Every entry in this file is a machine-learned estimate of what the listed functional would return, not a calculated or measured result. Some random noise has been added.

At the surrogate r2SCAN level, the solute segregation energy (energy with the dopant at its preferred interface site less that with it in the semiconductor) for the V5Si3 (relaxed from COD 1539602)/SiGe(110) heterointerface hosting the O interstitial (remark: an idealized interface) is about -1.07 eV.
For the nearest-neighbour configuration of the Ge_Ga substitutional defect and interstitial Mn in InGaAs2, we find the surrogate HSE06 pair binding strength (energy by which the neutral pair lies below its separate neutral constituents) to be about 0.0 eV.
When the first-neighbour pair formed by Al occupying one Zn site and one Ta atom in an interstitial position in ZnO (P63mc) is treated with surrogate HSE06, the pair stabilization energy (energy saved by combining two neutral defects into a neutral complex) is -0.6 eV.
This section concerns an interface holding 2.8 C atoms per square nanometre between Sn(100) and HfSi(210) (FeB structure) (remark: this method has passed no lab check, and failed one on pairs that react), whose relaxed work of adhesion in surrogate r2SCAN+rVV10 is 1.5 J/m2.
Note on the P_O substitutional defect in the first coordination shell of the Cu-on-Hf substitution in hafnon, HfSiO4: binding energy (drop in energy from two distant neutral defects to one neutral pair) with surrogate HSE06 is about 5.24 eV.
In the surrogate r2SCAN description of Mg(0001) deposited over Cl at 8.8 atoms per nm² on Ti-ended 211 MAX-type Ti2GaC(0001) (remark: not checked against measurements), the relaxed separation work (lower of the values for leaving the impurity on the film or on the substrate) is about 0.1 J/m².
The work of separation (relaxed, with the impurity staying on whichever surface gives the lower energy) for a film of CuZn(110) on N-ended TaN(0001) (tungsten carbide structure) with an amount of H equivalent to 1/4 ML at the interface (remark: this method has passed no lab check, and failed one on pairs that react), according to surrogate r2SCAN+rVV10, is 1.8 J/m².
The value we adopt for the surrogate r2SCAN energy of segregation (dopant at the optimal interface site minus dopant in the semiconductor) of interstitial Cl at the junction of amorphous Ti0.8B0.2O1.63N0.18 and SiGe(001) (remark: an idealized interface; a learned potential made the glass) is about -3.8 eV.
For the TiN(001)/W5Si3-type Mo5Si3(101) junction incorporating an amount of Cl equivalent to 2/3 ML (remark: not checked against measurements), the separation energy per unit area (after relaxation, impurity kept on the side that minimizes the energy) at the surrogate r2SCAN level of theory is 1.96 J/m2.
What does surrogate r2SCAN give for the minimum segregation energy (interface minus semiconductor interior, at the most favourable site) of interstitial Li at the interface of Pt2Si on Si(111) (remark: an idealized interface)? about -1.0 eV.
Question: For substitutional C sitting between the TiAl3 film and the Ge(111) surface (remark: an idealized interface), what is the best-site segregation energy (interface minus semiconductor interior) in surrogate r2SCAN? Answer: -1.4 eV.
Next is SiGe, ordered as zinc blende (the real alloy is random) containing S on the Ge sublattice and a single Nb atom replacing Ge as nearest neighbours, where surrogate HSE06 puts the pair binding strength (energy by which the neutral pair lies below its separate neutral constituents) at about 1.0 eV.
Note that the surrogate HSE06 pair dissociation energy (energy needed to split the neutral pair into isolated neutral defects) for Mg substituting for Si and the Au interstitial on neighbouring sites in SiGe, ordered as zinc blende (the real alloy is random) is 1.9 eV.
Surrogate r2SCAN predicts the energy of segregation (dopant at the optimal interface site minus dopant in the semiconductor) for interstitial Li at the interface that Si(111) forms with WGe2 (remark: an idealized interface) to be -0.4 eV.
For the dopant segregation energy (positive if the dopant prefers the semiconductor interior to every interface site) for the ZrPt3/Si(111) interface with the Ag_i defect (remark: an idealized interface), the surrogate r2SCAN value is -2.0 eV.
